{"formula": "Br2 I2 K2 Ni1", "sg": "I4/mmm", "xc": "ML-DFT (r2SCAN)", "estimated electronic band gap [eV]": 1.5}
{"formula": "glassy Ge0.51Hf0.49O1.15N0.57", "xc": "ML-r2SCAN+rVV10", "remark": "a learned potential made the glass", "Young's modulus [GPa]": 123}
{"formula": "sodium fluoride (100) (Fm-3m)/YAg (110) (Pm-3m) junction", "xc": "ML-r2SCAN+rVV10", "remark": "this method failed a lab check", "work of separation per unit area [J/m²]": 0.7}
{"formula": "(0001) Al1 Be4 Cu1 O6 surface", "sg": "P6_3/mmc", "xc": "ML-RPBE", "RPBE-calculated oxygen adsorption energy ΔE_O* [eV]": 1.7}
{"formula": "interface between iridium oxide and H-terminated diamond (001)", "xc": "ML-DFT (r2SCAN)", "γ_int [J/m²]": 1.3}
{"formula": "(21-30) Be1 Ge3 Nb5 surface", "sg": "P6_3/mcm", "xc": "ML-DFT (r2SCAN)", "vacuum work function [eV]": 4.5}
{"formula": "LiAc(CN2)2", "sg": "P21/c", "xc": "ML-hybrid DFT (HSE06)", "estimated electronic band gap [eV]": 4.8}
{"formula": "pentatungsten trisilicide (101) (I4/mcm)/Sb2AsS2 (20-1) (C2/m) contact", "xc": "ML-r2SCAN+rVV10 with HSE06 band edges", "remark": "this method failed a lab check", "n-type barrier height [eV]": 0.4}
{"formula": "silicon disulfide (010) (Ibam)/ruthenium diarsenide (010) (Pnnm) interface", "xc": "ML-r2SCAN+rVV10 with HSE06 band edges", "VBO (film relative to the substrate) [eV]": -1.3}
{"formula": "glassy La2O3-ZrO2-Ta2O5-Y2O3 (31.7 mol% La2O3, 19.8 mol% Ta2O5 and 7.1 mol% Y2O3, balance ZrO2)", "xc": "ML-r2SCAN with HSE06's shift", "remark": "a learned potential made the glass; this method failed a lab check", "estimated E_Tauc [eV]": 5.1}
{"formula": "(211) Be6 C2 Mg1 N2 surface", "sg": "I4/mmm", "xc": "ML-DFT (r2SCAN)", "ionization potential (IP) [eV]": 3.7}
{"formula": "junction between InAs1−xPx (x = 0.6875) and GaxAl1−xSb (x = 0.25), strained to InP (001)", "xc": "ML-HSE06 + spin-orbit coupling", "remark": "this method failed a lab check", "CBO (second layer relative to the first layer) [eV]": 0.7}